Machine-learning estimates, not calculations

We ran estimated r²SCAN on vacancy-assisted diffusion of substitutional calcium on molybdenum sites in bcc Mo (space group Im-3m) and found that its migration barrier is 1.65 eV.
We ran surrogate r²SCAN on Ga migration by the vacancy mechanism in TiC (space group Fm-3m) (rock-salt, on Ti's site, paired with a vacancy of Ti) and found that its migration barrier is 4.98 eV.
We ran ML-r²SCAN on C migration by the interstitial mechanism in ZnO (space group P63mc) (wurtzite, charge 0) and found that its migration barrier is 1.48 eV.
We ran ML-estimated HSE on tungsten diffusing interstitially in wurtzite GaN (space group P63mc) (charge state 0) and found that its migration barrier is 1.6 eV.